Calculated results with some random noise added

- diamond cubic Si (space group Fd-3m), Pt atom occupying a Si site next to an extra, interstitial Li atom: approximate HSE06 pair binding energy (Pt_Si(-1) + Li_i(+1) + e⁻ → Pt_Si–Li_i(-1)) 0.75 eV
- α-Al2O3 (space group R-3c), La on Al's site next to Si on Al's site: approximate HSE06 binding energy for La_Al(+1) + Si_Al(+1) → La_Al–Si_Al(+2) -0.11 eV
- wurtzite GaN (space group P63mc), nearest-neighbour pair of substitutional In on the Ga site and Cd on the Ga sublattice: approximate HSE06 +1/0 charge-state transition energy above the VBM -0.31 eV
- In0.5Ga0.5As, with In and Ga in alternate (001) planes (the real alloy is mostly random), interstitial Sb atoms in charge state +1: approximate r2SCAN (remark: The search reached its limit of time before it had tried every likely hop, so a lower path is likelier than usual) migration barrier (along [1 0 0]) 0.82 eV
- monoclinic HfO2 (space group P21/c), W on the Hf site beside Ca in place of one Hf atom: approximate HSE06 association energy for Ca_Hf(-2) + W_Hf(+2) → Ca_Hf–W_Hf(0) 1.34 eV
- 4H-SiC, sulfur dopant on a carbon site paired with a vanadium dopant on a silicon site: approximate HSE06 binding energy (positive if they attract) (S_C(+2) + vanadium_Si(+1) → S_C–vanadium_Si(+3)) -0.07 eV
- Hf0.5Zr0.5O2 in hafnia's polar orthorhombic form, with Hf and Zr in alternate (001) planes, nearest-neighbor pair of an Y atom occupying a Zr site and Sr in place of one Hf atom: approximate HSE06 (remark: the host may rearrange around Sr_Hf–Y_Zr(0)) neutral-state association energy 0.03 eV
- C (space group Fd-3m), Si occupying one C site adjacent to substitutional S on the C site: approximate HSE06 binding energy evaluated at the valence band's top -0.87 eV
- monoclinic ZrO2, complex of Sr at a Zr site and substitutional Ti on the Zr sublattice: approximate HSE06 complex binding energy for total charge -2 0.41 eV
- β-Ga2O3 (space group C2/m), Li on Ga's site next to Sn on Ga's site: approximate HSE06 E_C − ε(0/-1) 3.14 eV
- wurtzite AlN, B at a site normally held by Al paired with the Al monovacancy at nearest-neighbour distance: approximate HSE06 (remark: B_Al–v_Al(+3) can rearrange into a lower defect; the host may rearrange around B_Al–v_Al(+3); B_Al–v_Al can rearrange into a lower defect; v_Al can rearrange into a lower defect) binding energy (positive if they attract) (B_Al(+1) + v_Al(+1) + h⁺ → B_Al–v_Al(+3)) 0.4 eV